* amorphous Si77Al15La8 oxide: ML-r²SCAN+rVV10 (remark: a learned potential made the glass) mass density 2.67 g cm⁻³